# Surrogate-model predictions (not simulated directly)

[ML-r2SCAN+rVV10] gold(001)/rutile-structured germanium dioxide (110) interface (remark: this method failed a lab check): reversible work per unit area to separate the interface into two free surfaces = 0.89 J/m^2
[ML-r²SCAN] PdV4S8 [P63/mmc]: Drude plasma frequency = 1.67 eV
[ML-r2SCAN+rVV10] C10H13N3O6 [P1]: effective mass of electrons = 8.6 m₀
[ML-PBEsol + SOC] MgNi2Rh [Fm-3m, cubic]: bulk resistivity at room temperature = 12.1 micro-ohm cm
[ML-r²SCAN] CsEuF7Zr [Pmna, orthorhombic]: hole mass = 48 m₀
[ML-r²SCAN] YZr6Sc6Sb4Rh [P-62m]: bulk resistivity at room temperature = 91 micro-ohm cm
[ML-r2SCAN+rVV10] Ni3Se8 [R-3, rhombohedral]: incompressibility = 71 GPa
[ML-r2SCAN+rVV10] germanium monosulfide monolayer contacted by molybdenum(111): work per unit area to rigidly separate the interface = 4.55 J/m^2
[ML-r2SCAN+rVV10 with HSE06 band edges] indium monoselenide (0001) (P63/mmc)/tetragonal CuBSe2(110) interface: valence band offset (InSe relative to CuBSe2) = -0.06 eV
[ML-r²SCAN] amorphous SiO2/HfO2 interface modified by an oxide layer of 75 at.% In and 25 at.% Bi on a cation basis (remark: a learned potential made the glass; this method failed a lab check; the HfO2 is largely crystalline): ΔV_T = -0.348 V
[ML-r2SCAN+rVV10] cubic barium zirconate (100)/cubic palladium diantimonide (110) (remark: this method failed a lab check): work per unit area to separate the interface into two free surfaces = 0.75 J/m^2
[ML-r2SCAN+rVV10] amorphous Al2O3-Ta2O5-Ga2O3 (molar ratio 73:16:11) (remark: a learned potential made the glass): dens. = 4.56 g cm⁻³
[ML-r2SCAN, quasi-harmonic to first order] RbKLiAlF6 [F-43m]: average linear CTE at 300 K (r2SCAN) = 29.5 ppm/K
[ML-r2SCAN+rVV10] amorphous As24Se29Te47 (remark: a learned potential made the glass): E = 17.0 GPa
[ML-r2SCAN+rVV10] CuAu(101)/iridium monosilicide (010) interface (remark: this method failed a lab check): reversible work per unit area to separate the interface into two free surfaces = 2.94 J/m^2
[ML-HSE06 + SOC] InGaAs (In content 75%)/In0.625Al0.3125Ga0.0625P interface, pseudomorphic on GaAs(001) (remark: this method failed a lab check): valence band offset (In0.75Ga0.25As relative to In0.625Al0.3125Ga0.0625P) = 0.84 eV